Mn2Pd8Te (P4/mmm)
functional: ML-r2SCAN meta-GGA
reflectance at 633 nm: 62 %

HfV2Si (Cmcm)
functional: ML-r2SCAN meta-GGA
reflectance at 633 nm: 55 %

Pt3Ru2Al (Cmmm)
functional: ML-r2SCAN meta-GGA
reflectance at 633 nm: 69 %

Ra9La3NiPd14Pt2 (I-4m2)
functional: ML-r2SCAN meta-GGA
reflectance at 633 nm: 46 %